Estimates from a network trained on simulations for materials that may not exist (not simulated directly)

formula & symmetry & functional & conduction spin splitting [meV] \\
\hline
K$_{2}$SnP$_{2}$ & Ibam & ML-r²SCAN+SOC & 0.0 \\
ISBr & P3m1 & ML-r²SCAN+SOC & 58.1 \\
Hg2PdO4 & Imma & ML-r²SCAN+SOC & 0.0 \\
Ba$_{16}$UV$_{7}$I$_{7}$O$_{33}$ & P-1 & ML-r²SCAN+SOC & 0.0 \\
cubic Li$_{3}$Sb & - & ML-r²SCAN+SOC & 0.0 \\
Cs$_{4}$KReO$_{6}$ & C2/m & ML-r²SCAN+SOC & 0.0 \\
Rb$_{2}$PbS$_{2}$ & P2$_{1}$/c & ML-r²SCAN+SOC & 0.0 \\
Rb$_{2}$CaBr$_{4}$ & I4/mmm & ML-r²SCAN+SOC & 0.0 \\
C$_{15}$H$_{13}$BrO$_{3}$S & P2$_{1}$ & ML-r²SCAN+SOC & 0.0 \\
Fr$_{9}$Ba$_{3}$Nb$_{4}$As$_{3}$S$_{9}$O$_{4}$ & R3m & ML-r²SCAN+SOC & 0.1 \\
Bi$_{3}$Pd$_{2}$Au$_{3}$Br$_{6}$Cl$_{18}$ & P-1 & ML-r²SCAN+SOC & 0.0 \\
ZnLu$_{2}$F$_{8}$ & C2/m & ML-r²SCAN+SOC & 0.0 \\